Surrogate-model predictions

ML-HSE gives Na on W's site next to S on Se's site in 2H-WSe2 (P63/mmc) (remark: shallow levels aren't counted) a transition level above valence band (0/-1) of 0.3 eV.

ML-predicted HSE predicts that the vacancy-sulfur pair (Vac_W–S_i) in 2H-tungsten(IV) sulfide (remark: shallow levels aren't counted) has a transition level above valence band (0/-1) of 0.44 eV.

ML-predicted HSE gives the phosphorus-sulfur pair (P_Hf–S_O) in monoclinic hafnium(IV) oxide (remark: shallow levels aren't counted) a transition level above valence band (+3/+1) of 1.83 eV.

estimated r²SCAN predicts that interstitial ruthenium (Ru_i) diffusion in ZrO2 (zirconium(IV) oxide) (P42/nmc) (tetragonal, doubly positive) has a migration barrier of 2.89 eV.

ML-predicted HSE gives the bismuth-cobalt pair (Bi_Si–Co_i) in diamond cubic elemental silicon (Fd-3m) a binding energy (positive if they attract) (between neutral defects) of 0.24 eV.

surrogate r²SCAN gives vacancy-mediated sulfur diffusion on the arsenic sublattice in GaAs (gallium monoarsenide) (F-43m) (zinc-blende, singly negative) a migration barrier of 2.49 eV.

surrogate HSE gives the lithium-manganese pair (Li_Sn–Mn_i) in α-tin(II) oxide (P4/nmm) a binding energy (positive if they attract) (Fermi level at mid-gap) of 1.36 eV.

ML-estimated HSE predicts that Fe on Al's site next to Y on Al's site in wurtzite AlN (P63mc) has a binding energy (positive if they attract) (Fermi level at the conduction band's bottom) of 0.17 eV.

ML-predicted r²SCAN gives vacancy-mediated sulfur diffusion on the arsenic sublattice in AlAs (aluminium arsenide) (F-43m) (zinc-blende, net charge 0) a migration barrier of 2.56 eV.

ML-estimated HSE gives the yttrium-yttrium pair (Y_Ga–Y_Zn) in InGaZnO4 (indium gallium zinc oxide) (P2/m) (ordered alloy) a binding energy (positive if they attract) (Fermi level at mid-gap) of 0.09 eV.

ML-predicted HSE predicts that the phosphorus-scandium pair (P_Ga–Sc_Ga) in monoclinic gallium sesquioxide has a binding energy (positive if they attract) (P_Ga(0) + Sc_Ga(0) → P_Ga–Sc_Ga(0)) of 0.24 eV.

ML-predicted HSE gives the boron-sodium pair (B_C–Na_i) in diamond (carbon) a binding energy (positive if they attract) (B_C(-1) + Na_i(+1) → B_C–Na_i(0)) of 1.25 eV.

ML-HSE gives the sodium-tin pair (Na_Ga–Sn_Ga) in wurtzite gallium mononitride a binding energy (positive if they attract) (Na_Ga(0) + Sn_Ga(+1) → Na_Ga–Sn_Ga(+1)) of 0.26 eV.

estimated HSE predicts that the germanium-vacancy pair (Ge_B–Vac_B) in hexagonal boron nitride (remark: shallow levels aren't counted) has a transition level above valence band (0/-1) of 3.07 eV.

ML-HSE predicts that Na on Zn's site next to Sr on Zn's site in wurtzite ZnO (P63mc) (remark: shallow levels aren't counted) has a transition level below conduction band (0/-1) of 2.33 eV.

surrogate r²SCAN predicts that interstitial platinum (Pt_i) diffusion in CaF2 (calcium difluoride) (Fm-3m) (fluorite-type, doubly positive) has a migration barrier of 2.07 eV.